Estimates, from a fitted model

Columns: ML-estimated static relative permittivity; ML-estimated formation enthalpy [eV/atom]; ML-estimated atomic volume Ω [Å³]; ML-estimated band gap [electron-volts]; ML-estimated bulk modulus K [GPa]
Cu2F8O6Te3Zn2 is 8 -1.77 13.5 3.09 46.0
Ti0.85Cr0.15O2 is 53 -3.12 10.7 2.64 203
Ba6Co7F26 (C2/m) is 10 -3.16 14.6 4.19 57
SrTa6O16 is 42 -3.16 12.7 4.30 187
TmTiAsO6 is 17 -2.84 11.7 3.49 147
TbBiSe3 is 46 -1.18 27 0.51 48.9
Sr2PdSiO6 is 14 -2.51 11.6 1.83 160
HPFe2O5 is 9 -1.91 10.8 3.33 85
Sm4Ge3O12 is 13 -3.04 13.6 5.08 127
ZrTa2ZnO8 is 26 -3.06 11.5 4.42 187
NaFe2NiCl7 is 5.7 -1.30 22 3.21 22.2
Li2CaV4O12 is 9 -2.55 13.2 2.84 49.5
Dy2Zn2B8O17 is 9 -2.87 9.1 6.84 190
Na3Ga3As4 is 16 -0.50 23 1.24 39.4
Cl0.5Br0.5F3 is 4.6 -0.71 16.3 3.56 9.5
Al3Zn6Sb7 is 20 -0.15 25 0.86 53